A fitted model's guesses (not simulated directly):

Task: estimate the ML-r2SCAN0 result for Lu8Ge5O22 (No. 38) (remark: without LO-TO splitting).
Answer: highest zone-center phonon 899 cm-1

Q: What does ML-HSE06 give for strontium on the silver site in AgMg2InSe4 (No. 121) (remark: further charges may be stable)?
A: The transition level above valence band (+1/0) is 2.18 eV.

Q: What does ML-r2SCAN give for Sr3Nb2O8 (No. 166)?
A: The electronic permittivity is 3.44.

Q: What does ML-r2SCAN+rVV10 give for Ag3LiNp2Te6 (No. 99)?
A: The estimated band gap is 0.00 eV.

Q: What does ML-r2SCAN give for Ta3V3Co7Ru2 (Im-3m)?
A: The formation energy is -0.17 eV/atom.

Q: What does ML-r2SCAN with HSE06 band edges give for the rhodium self-interstitial in ZnRh2Se4 (No. 227) (in the growth limit that most favours this defect) (remark: further charges may be stable)?
A: The formation energy with Fermi level in mid gap is 2.19 eV.

Q: What does ML-r2SCAN give for RbNa3Hg4 (Pmma)?
A: The formation energy is -0.23 eV/atom.

Task: estimate the ML-HSE06 result for BaCdOSe (No. 186).
Answer: estimated band gap 2.67 eV